Surrogate-model predictions

Compound  Method  Remark  Work of separation [J/m²]
R-3m MoB2(10-14) on Im-3m Mo(111)  estimated r2SCAN+rVV10  -  4.1
CoAl (100) (Pm-3m) on FeNi (001) (P4/mmm)  estimated r2SCAN+rVV10  -  5.5
Ga (010)/RuO2 (100)  estimated r2SCAN+rVV10  this method has passed no lab check, and failed one on pairs that react  2.5
Pt2Si (101) (I4/mmm) on HoHg (110) (Pm-3m)  estimated r2SCAN+rVV10  -  3
Cu15Si4 (110) (I-43d) on Pt (110) (Fm-3m)  estimated r2SCAN+rVV10  -  4.5
PtCoO2 (01-12) (R-3m) on Pd7Se4 (010) (P2_12_12)  estimated r2SCAN+rVV10  -  1.6
Hf3Si2 (111) (P4/mbm) on Gd2BiO2 (001) (I4/mmm)  estimated r2SCAN+rVV10  -  2.7
GdAlO3 (100) (Pnma) on InGaSb2 (100) (P-4m2) [zincblende (110)]  estimated r2SCAN+rVV10  -  0.4
Pm-3m TmAu(100) on P63/mmc Ti(0001)  estimated r2SCAN+rVV10  -  3.5
Pa-3 PdAs2(110) on Pm-3m Ni3Si(110)  estimated r2SCAN+rVV10  -  3.3
V3B4 (110) (Immm) on YPd3 (100) (Pm-3m)  estimated r2SCAN+rVV10  -  3.5
Pa-3 RuSe2(100) on I4mm Pb2ZrTiO6(110) [perovskite (100)]  estimated r2SCAN+rVV10  -  0.8
ZrPtGe (100) (Pnma) on BiI3 (01-12) (R-3)  estimated r2SCAN+rVV10  this method failed a lab check: work of separation  2.3
ZrH2 (112) (I4/mmm) on Cu3Sn (100) (Pmmn)  estimated r2SCAN+rVV10  -  2.3
MoO2 (100) (P4_2/mnm) on K (111) (Im-3m)  estimated r2SCAN+rVV10  -  1.5
La (0001) (P6_3/mmc) on Co2B (101) (I4/mcm)  estimated r2SCAN+rVV10  -  3.6
TbMg (110) (Pm-3m) on TiO2 (110) (P4_2/mnm)  estimated r2SCAN+rVV10  this method failed a lab check: work of separation  2.8
Cu2HgSiS4 (110) (Pmn2_1) on SnO2 (100) (P4_2/mnm)  estimated r2SCAN+rVV10  -  0.4
V5Si3 (100) (I4/mcm) on CoPt (001) (P4/mmm)  estimated r2SCAN+rVV10  -  5
Fm-3m Li3Sb(100) on C2/c LaNbO4(110)  estimated r2SCAN+rVV10  -  1.7
PdAs2 (110) (Pa-3) on Fe3O4 (100) (Fd-3m)  estimated r2SCAN+rVV10  -  1.2
NdPt2 (111) (Fd-3m) on PtTe (0001) (R-3m)  estimated r2SCAN+rVV10  -  1.8
FeP2 (001) (Pnnm) on LiNbO2 (0001) (P6_3/mmc)  estimated r2SCAN+rVV10  -  1.2
NbGa3 (112) (I4/mmm) on ZnSiN2 (010) (Pna2_1)  estimated r2SCAN+rVV10  this method failed a lab check: work of separation  2